Please note that all values here are machine-learned estimates of the indicated method's results, not actual calculations or measurements. Some random noise has been added.

We report the ML-estimated r2SCAN relaxed work of separation (impurity left on the energetically preferred surface) for an overlayer of TiAl(101) on Ti-ended Mn5Si3-type Ti5Si3(0001) with 9.4e14 P atoms per square centimetre at the buried interface (remark: not checked against measurements) as 2.6 J/m2.
In ML-estimated r2SCAN, the work of separation (relaxed, with the impurity staying on whichever surface gives the lower energy) associated with MgO(001) (rock salt structure) covered first with 8.3 atoms/nm² of Cl and then with Mg(0001) (remark: not checked against measurements) is 0.1 J/m².
For Hf(0001) on Pd2Si(11-21) (Fe2P structure) with C at 0.42 monolayer coverage trapped beneath the film (remark: not checked against measurements), the separation energy per unit area (after relaxation, impurity kept on the side that minimizes the energy) expected from ML-estimated r2SCAN is 2.2 J/m2.
In the case of the Al3Sc(111)-on-4H-type SiC(11-20) interface carrying 5.6 atoms of B per square nanometre (remark: not checked against measurements), the work of separation from ML-estimated r2SCAN is about 2.1 J/m2.
In the case of Tl(0001) on ζ-Fe2N-type Mo2C(110) with 0.36 ML of H trapped beneath the film (remark: not checked against measurements), the relaxed work of adhesion from ML-estimated r2SCAN is 1.2 J/m².
Property: relaxed work of adhesion; system: β-NaFeO2-type MgSiN2(100) coated with Ba(110), with F at a coverage of 1 ML at the boundary (remark: not checked against measurements); ML-estimated r2SCAN value: 1.10 J/m².
For Nb(110) on TiAl-ended Ti3AlC(111) (antiperovskite structure) with C impurities at 8.9e14 cm⁻² between them (remark: not checked against measurements), the relaxed film-substrate work of separation expected from ML-estimated r2SCAN is 4.7 J/m².
We consider Ba(110) in contact with MgSiN2(100) (β-NaFeO2 structure) across an interface containing P at a coverage of 2.17 ML (remark: this method failed its lab check), for which the ML-estimated r2SCAN+rVV10 work of separation (relaxed, with the impurity staying on whichever surface gives the lower energy) is 1.2 J/m2.
ML-estimated r2SCAN | the Mo(110)/Hf-ended SrHfO3(101) (orthorhombic perovskite structure) boundary decorated with H impurities at 1.4e15 cm⁻² (remark: not checked against measurements) | interfacial work of separation (both surfaces relaxed, impurity retained by the one that binds it more strongly) | 0.1 J/m²
Using ML-estimated r2SCAN, we find that the work of separation (relaxed, with the impurity staying on whichever surface gives the lower energy) for Au(111) bonded to NbN(001) (rock salt structure) with F at 6.6 atoms per nm² in between (remark: not checked against measurements) is about 0.27 J/m2.
For the relaxed work of adhesion for YTaO4(-111) (M′-fergusonite structure) covered first with 2.9 atoms/nm² of H and then with Cd(0001) (remark: not checked against measurements), the ML-estimated r2SCAN value is 0.19 J/m2.
For the relaxed work of separation of Cu(111) deposited over N at 2/3 monolayer coverage on N-ended tungsten carbide-type TaN(0001) (remark: not checked against measurements), ML-estimated r2SCAN yields 0.12 J/m².
